Values estimated by a neural network for materials that may not exist:

When EuThSi2O7 in Cm, No. 8 is calculated with ML-DFT (r2SCAN), the ε_s is 11.1.

When a neutral missing N atom in Y6Ge3Bi2N5 in P6_3/mmc, No. 194 (nitrogen chemical potential at its upper limit) is calculated with ML-DFT (r2SCAN), the ΔE_f is 3.11 eV.

We ran ML-RPBE on the (102) surface of magnesium manganese nickel boride (Mg2MnNi5B2) in I4/mmm, No. 139 and found that its RPBE adsorption energy of O is -1.09 eV.

When InAl2As3 in P63/m is calculated with ML-DFT (r2SCAN), the CBM effective mass is 0.220 mₑ.

When cobalt manganese oxide (Co2Mn4O11) in R-3, No. 148 is calculated with ML-DFT (r2SCAN) (remark: without LO-TO splitting), the highest-frequency Γ mode without LO–TO splitting is 730 cm⁻¹.

When the Mo3Os/ZnS (110) interface is calculated with ML-DFT (r2SCAN), the interface energy per unit area is 1.49 J m⁻².

When Sr2CaY3Cu4Au2 in Pmm2 is calculated with ML-DFT-PBEsol, the bulk modulus is 51.1 GPa.

We ran ML-r²SCAN+rVV10 on the PbBi2Te2S2 bilayer (remark: this method failed a lab check) and found that its reversible work of separation per unit interface area is 0.291 J m⁻².